Neural-network predictions for possibly hypothetical materials (not calculations)

According to ML-r²SCAN+rVV10 shifted to the HSE06 gap, ZrSrBa2Cs2Sb4 (P2_1/c, monoclinic) has a birefringence at long wavelengths of 0.09.